Machine-learning estimates, not calculations

With surrogate r2SCAN+rVV10, we obtain for Pa-3 PdSb2(111) on R-3m Sr3P2O8(0001) (remark: this method failed a lab check: work of separation) a work of separation per unit area of 0.67 J m-2.
With surrogate r2SCAN+rVV10, we obtain for tantalum monoboride (111) on top of pentatungsten trisilicide (110) a work of separation per unit area of 4.65 J m-2.
With surrogate r2SCAN+rVV10, we obtain for BaNbO3(100) on top of chromium aluminum carbide (10-10) a work of separation per unit area of 1.83 J m-2.
Calculations on Ti2GaC(0001) on top of yttrium dodecaboride (111) with surrogate r2SCAN+rVV10 yield a work of separation per unit area of 8.46 J m-2.
With surrogate r2SCAN+rVV10, we obtain for iridium monosilicide (010) on top of tin(110) a work of separation per unit area of 2.32 J m-2.
Calculations on P63/mmc Cd(0001) on Cmcm Pd3Te2(110) with surrogate r2SCAN+rVV10 yield a work of separation per unit area of 1.55 J m-2.
Calculations on scandium dodecaboride (111) on top of MgAu(111) with surrogate r2SCAN+rVV10 yield a work of separation per unit area of 2.76 J m-2.
With surrogate r2SCAN+rVV10, we obtain for Pt2Si3(10-10) on top of zinc aluminum telluride (100) (remark: this method failed a lab check: work of separation) a work of separation per unit area of 0.49 J m-2.
Calculations on titanium disilicide (001) (Fddd) on top of strontium(10-10) with surrogate r2SCAN+rVV10 yield a work of separation per unit area of 1.6 J m-2.
Calculations on NbRuSb(110) on top of cesium fluoride (100) with surrogate r2SCAN+rVV10 yield a work of separation per unit area of 0.86 J m-2.
With surrogate r2SCAN+rVV10, we obtain for CaAg(010) on top of zirconium diboride (10-11) a work of separation per unit area of 1.78 J m-2.
With surrogate r2SCAN+rVV10, we obtain for cobalt(II) fluoride (100) on top of cadmium telluride (100) a work of separation per unit area of 0.42 J m-2.
With surrogate r2SCAN+rVV10, we obtain for Ru2B3(10-10) on top of LaGa2(10-11) a work of separation per unit area of 3 J m-2.
With surrogate r2SCAN+rVV10, we obtain for R-3m Sb(0001) on Pmmn Cu3Sn(100) a work of separation per unit area of 0.8 J m-2.
Calculations on Imma Zn2SnO4(101) [spinel (111)] on 6H SiC(0001)B with surrogate r2SCAN+rVV10 yield a work of separation per unit area of 3.12 J m-2.
Calculations on Pt2Te3(0001) on top of tetragonal molybdenum dioxide (001) with surrogate r2SCAN+rVV10 yield a work of separation per unit area of 0.91 J m-2.
With surrogate r2SCAN+rVV10, we obtain for Ta2Se3(10-1) on top of silicon(111) (remark: this method failed a lab check: work of separation) a work of separation per unit area of 1.15 J m-2.
Calculations on copper indium telluride (110) on top of magnesium silicide (110) with surrogate r2SCAN+rVV10 yield a work of separation per unit area of 1.38 J m-2.
With surrogate r2SCAN+rVV10, we obtain for C2/m TaSb2(10-1) on Fd-3m ScNi2(110) a work of separation per unit area of 2.44 J m-2.
With surrogate r2SCAN+rVV10, we obtain for molybdenum digermanide (101) on top of Sc4C3(110) (remark: this method failed a lab check: work of separation) a work of separation per unit area of 2.69 J m-2.
With surrogate r2SCAN+rVV10, we obtain for P4/mmm TiAlN2(001) [rock salt (100)] on P63/mmc Hf2S(0001) a work of separation per unit area of 3.25 J m-2.
Calculations on LiZn(100) on top of gold(110) with surrogate r2SCAN+rVV10 yield a work of separation per unit area of 2.51 J m-2.
Calculations on Pm-3m TmMg(100) on Pnma SrHfO3(010) with surrogate r2SCAN+rVV10 (remark: this method failed a lab check: work of separation) yield a work of separation per unit area of 1.91 J m-2.
Calculations on Bi2GeO5(100) on top of strontium titanate (100) with surrogate r2SCAN+rVV10 yield a work of separation per unit area of 1.79 J m-2.
With surrogate r2SCAN+rVV10, we obtain for CaAg(010) on top of chromium antimonide (0001) a work of separation per unit area of 1.69 J m-2.
Calculations on thallium(0001) on dititanium nitride (101) (anti-rutile type) with surrogate r2SCAN+rVV10 (remark: this method has passed no lab check, and failed one on pairs that react) yield an interface separation energy of 1.82 J m-2.
With surrogate r2SCAN+rVV10, we obtain for AuSn4(110) on top of SrPd2(111) a work of separation per unit area of 2.12 J m-2.
Calculations on iron monostannide (0001) on top of gallium germanium telluride (0001) with surrogate r2SCAN+rVV10 (remark: this method failed a lab check: work of separation) yield a work of separation per unit area of 0.52 J m-2.
Calculations on aluminum(111) on top of potassium hexachloropalladate(IV) (110) with surrogate r2SCAN+rVV10 (remark: this method failed a lab check: work of separation) yield a work of separation per unit area of 1.25 J m-2.
Calculations on Fm-3m LaS(100) on Fddd TiSi2(001) with surrogate r2SCAN+rVV10 yield a work of separation per unit area of 1.87 J m-2.
Calculations on dysprosium(10-11) on top of Cu3Sn(021) with surrogate r2SCAN+rVV10 yield a work of separation per unit area of 2.58 J m-2.
Calculations on hafnium(0001) on vanadium nitride (001) (rock salt type) with surrogate r2SCAN+rVV10 (remark: this method has passed no lab check, and failed one on pairs that react) yield an interface separation energy of 3.77 J m-2.